Surrogate-model predictions

1. Pnma Co2Si(100) on P63mc MgTe(10-10): estimated r2SCAN+rVV10 (remark: this method failed a lab check: work of separation) interfacial work of separation 1.52 J/m^2
2. Pm-3m VTc(110) deposited on F-43m InSb(100): estimated r2SCAN+rVV10 (remark: this method failed a lab check: work of separation) interfacial work of separation 2.52 J/m^2